Ta<sub>0.71</sub>Ti<sub>0.18</sub>Hf<sub>0.11</sub>O<sub>2.355</sub> glass
functional: ML-r2SCAN+rVV10
remark: a learned potential made the glass
energy of formation ΔE<sub>f</sub>: -3.1 eV per atom

Ba<sub>0.03</sub>Si<sub>0.07</sub>C<sub>0.9</sub> glass (2.367 g/cm3)
functional: ML-r2SCAN+rVV10
remark: a learned potential made the glass
energy of formation ΔE<sub>f</sub>: 0.5 eV per atom

amorphous Fe34W40N12B14
functional: ML-r2SCAN meta-GGA
remark: a learned potential made the glass
energy of formation ΔE<sub>f</sub>: 0.1 eV per atom

Ga<sub>0.24</sub>Ge<sub>0.22</sub>Sb<sub>0.31</sub>Se<sub>0.23</sub> glass
functional: ML-r2SCAN+rVV10
remark: a learned potential made the glass
energy of formation ΔE<sub>f</sub>: -0.1 eV per atom

Al<sub>0.82</sub>Zr<sub>0.12</sub>Ti<sub>0.06</sub>O<sub>1.59</sub> glass
functional: ML-r2SCAN+rVV10
remark: a learned potential made the glass
energy of formation ΔE<sub>f</sub>: -3.3 eV per atom

amorphous Si54B46 oxynitride with 16% N
functional: ML-r2SCAN+rVV10
remark: a learned potential made the glass
energy of formation ΔE<sub>f</sub>: -2.4 eV per atom

amorphous S56Sn44 oxide
functional: ML-r2SCAN+rVV10
remark: a learned potential made the glass
energy of formation ΔE<sub>f</sub>: -1.8 eV per atom

amorphous Si64Zn20Ca10P6 oxide
functional: ML-r2SCAN+rVV10
remark: a learned potential made the glass
energy of formation ΔE<sub>f</sub>: -2.8 eV per atom